Estimated by a model fitted to DFT

Cmcm NiB(010)/P-3m1 Sc2C(10-10) interface by surrogate r2SCAN+rVV10 => work of separation 2.32 J/m²